chalcopyrite CdSiSb₂ by ML-r2SCAN+rVV10 -> F_vib(50 K) 28.4 meV per atom